Properties predicted by machine learning for real and hypothetical materials (not simulated directly):

With ML-DFT (r2SCAN), we obtain for Ca$_{2}$Sn in Fm-3m a shear modulus of 22.4 GPa.

Calculations on Rh$_{4}$PdGa$_{5}$ in P4/mmm with ML-DFT (r2SCAN) yield a shear modulus of 61 GPa.